Estimates, from a fitted model

Columns: ML-estimated band gap [eV]; ML-estimated Debye θ [K]; ML-estimated average atomic volume [Å³/atom]; ML-estimated bulk modulus [GPa]
KSm(WO4)2 4.30, 316, 13.59, 104
CaLaPO 1.74, 341, 21.7, 73
La3Pr3AsSe5Br11 2.45, 187, 29.3, 36.1
Rb2Hg3I8 2.53, 91.4, 43.4, 11.2
CsPb2Cl2.87Br2.13 4.09, 126, 31.5, 15.7
Cr(AsS2)2 1.32, 240, 21.6, 20.1
NdV3O9 2.65, 350, 13.79, 72
P2Pb4Se6O21 4.32, 248, 14.76, 41.2